Output of a DFT surrogate for materials that may not exist

| compound | space group | theory | formation energy with spin-orbit coupling [eV/atom] |
|---|---|---|---|
| Ba2Pd4IrSb3 | C2 | ML-DFT-r2SCAN | -0.66 |